{"compound": "Zr2CoNiSb2", "space_group": "I-42d", "method": "ML-r²SCAN", "bulk modulus B [GPa]": 135}